# Surrogate-model predictions for real and hypothetical materials (not first-principles results)

1. Ti4FeIr2 in R-3m, rhombohedral: ML-r²SCAN elastic stiffness constant C11 277 GPa
2. Ca6Rh5O15 in R32: ML-r²SCAN elastic stiffness constant C11 168 GPa
3. LaZr2V4Ge2Pd19Au in Pm, monoclinic: ML-r²SCAN elastic stiffness constant C11 228 GPa
4. YCoRhSi2 in I-4m2, tetragonal: ML-r²SCAN elastic stiffness constant C11 271 GPa
5. Ca3RhAg2In3 in P-62m, hexagonal: ML-r²SCAN elastic stiffness constant C11 87 GPa
6. GaPO in P21/c: ML-r²SCAN elastic stiffness constant C11 97 GPa
7. Na8La4Si8Au3N in Cmm2, orthorhombic: ML-r²SCAN elastic stiffness constant C11 97 GPa
8. Ca4ZnSi3 in Pmm2, orthorhombic: ML-r²SCAN elastic stiffness constant C11 101 GPa
9. RaVIrO6 in P-31c, trigonal: ML-r²SCAN elastic stiffness constant C11 193 GPa
10. Ag2InTe2S in Cc, monoclinic: ML-r2SCAN+rVV10 elastic stiffness constant C11 62 GPa
11. Mg4CoZr in P21/m: ML-r²SCAN elastic stiffness constant C11 98 GPa
12. Sc3Ga2Pd17Rh3 in P4/mmm: ML-r²SCAN elastic stiffness constant C11 230 GPa
13. Ta10Ge6B in P-31m, trigonal: ML-r²SCAN elastic stiffness constant C11 394 GPa
14. Na2WS4 in I-42m, tetragonal: ML-r2SCAN+rVV10 elastic stiffness constant C11 45 GPa
15. NaGaSeS in P-1, triclinic: ML-r²SCAN elastic stiffness constant C11 50 GPa
16. Ba3Mg3Si8 in Immm, orthorhombic: ML-r²SCAN elastic stiffness constant C11 104 GPa
17. ScPtPdSi in F-43m, cubic: ML-r²SCAN elastic stiffness constant C11 177 GPa
18. MnTi5N6 in C2/m, monoclinic: ML-r2SCAN+rVV10 elastic stiffness constant C11 527 GPa
19. ordered K1.5Na1.5NO4 in Pbcn, orthorhombic: ML-r²SCAN elastic stiffness constant C11 72 GPa
20. Sr2BiVO6 in Cmc2_1, orthorhombic: ML-r²SCAN elastic stiffness constant C11 109 GPa
21. Nb2GeSeS in P3m1, trigonal: ML-r2SCAN+rVV10 elastic stiffness constant C11 171 GPa
22. InSn5 in Immm, orthorhombic: ML-r²SCAN elastic stiffness constant C11 80 GPa
23. ordered BaSrMg0.6Hg0.4P2 in R3m, rhombohedral: ML-r2SCAN+rVV10 and r2SCAN elastic stiffness constant C11 94 GPa
24. ScPd2Cu in P4/mmm, tetragonal: ML-r²SCAN elastic stiffness constant C11 210 GPa
25. CrRhAl2 in Fm-3m, cubic: ML-r²SCAN elastic stiffness constant C11 206 GPa
26. NaPrPb in P6_3/mmc, hexagonal: ML-r²SCAN elastic stiffness constant C11 80 GPa
27. ScCu5S in P4/mmm, tetragonal: ML-r²SCAN elastic stiffness constant C11 188 GPa
28. Ca9Zn6Sn4Ge8 in Pmm2, orthorhombic: ML-r²SCAN elastic stiffness constant C11 106 GPa
29. Nb10Ga6N in P-31m, trigonal: ML-r²SCAN elastic stiffness constant C11 345 GPa
30. BaPd2Zn2 in I4/mmm, tetragonal: ML-r²SCAN elastic stiffness constant C11 103 GPa
31. Co3Mn4ThO12 in Im-3, cubic: ML-r2SCAN+U elastic stiffness constant C11 316 GPa
32. LaPd4Au2Al in R-3m: ML-r²SCAN elastic stiffness constant C11 176 GPa